an ML model of a learned potential predicts that a-Si₀.₆₃Al₀.₃₇O₀.₉₈₄N₀.₅₅₄ has a dens. of 2.74 g cm⁻³.